Estimates from a network trained on simulations for real and hypothetical materials (not calculations).

* AgSc3Te4 (I4/mmm, tetragonal): ML-r2SCAN+rVV10 ε_2 at 633 nm 5.9
* ScMn4P12 (Im-3, cubic): ML-r²SCAN ε_2 at 633 nm 14.0
* Y8MnTe3S3 (R-3m): ML-r2SCAN+rVV10 ε_2 at 633 nm 9.2
* SnNi4Sc3 (P4/mmm): ML-r²SCAN ε_2 at 633 nm 11.6
* GdIrGa3 (P2/m, monoclinic): ML-r²SCAN ε_2 at 633 nm 18.8
* La6Bi5Sb (C2/m, monoclinic): ML-r2SCAN+rVV10 ε_2 at 633 nm 10.2
* Ca2Ni2Ir (Immm, orthorhombic): ML-r²SCAN ε_2 at 633 nm 16.3
* TiW (I4/mmm, tetragonal): ML-r²SCAN ε_2 at 633 nm 20.4
* Ac2Mn3W3N10 (Cmmm, orthorhombic): ML-r²SCAN ε_2 at 633 nm 7.9
* Sr3Ca2Sn4 (C2/m): ML-r²SCAN ε_2 at 633 nm 18.0
* Ni7AlSb2P2 (I4/mmm): ML-r²SCAN ε_2 at 633 nm 23.3
* Zr2La3Ni3 (Pm): ML-r²SCAN ε_2 at 633 nm 22.8
* P3O (Pmm2, orthorhombic): ML-r2SCAN+rVV10 ε_2 at 633 nm 3.9
* Br2ScMg6 (P6/mmm, hexagonal): ML-r²SCAN ε_2 at 633 nm 16.1
* SrMg2Ag2 (I4/mmm, tetragonal): ML-r²SCAN ε_2 at 633 nm 6.6
* NbMgIrAl (F-43m): ML-r²SCAN ε_2 at 633 nm 24.8
* Sr2Au2Ga (C2/m, monoclinic): ML-r²SCAN ε_2 at 633 nm 12.2
* YW2Si2C (P4/mmm, tetragonal): ML-r²SCAN ε_2 at 633 nm 22.1
* Mg2Ga2SbN3 (P2/m): ML-r²SCAN ε_2 at 633 nm 3.6
* TaVRhSi (I-4m2, tetragonal): ML-r²SCAN ε_2 at 633 nm 29.0
* YMg14Mn2Zn29Ag2 (F-43m): ML-r²SCAN ε_2 at 633 nm 31.2
* AgZrS2 (R-3m): ML-r²SCAN ε_2 at 633 nm 3.4
* Ga2CuPd3Ru18 (C2/m, monoclinic): ML-r²SCAN ε_2 at 633 nm 40.3
* LaPt8As2 (C2/m, monoclinic): ML-r²SCAN ε_2 at 633 nm 22.3
* CaPtAuIn2 (P4/nmm): ML-r²SCAN ε_2 at 633 nm 13.7
* SrIrAl2 (Cmcm, orthorhombic): ML-r²SCAN ε_2 at 633 nm 10.3
* Zr3Ti5MnFe7 (P4/mmm): ML-r²SCAN ε_2 at 633 nm 21.5
* Sr2InNi3Sn4 (P-4m2, tetragonal): ML-r²SCAN ε_2 at 633 nm 13.2
* LaRh5AlP2 (P4/mmm, tetragonal): ML-r²SCAN ε_2 at 633 nm 24.2
* CaIn8 (I4/mmm): ML-r²SCAN ε_2 at 633 nm 20.3
* Ni5GeTi (P4/mmm, tetragonal): ML-r²SCAN ε_2 at 633 nm 38.7
* CaAu2GeAs (I4mm, tetragonal): ML-r²SCAN ε_2 at 633 nm 14.6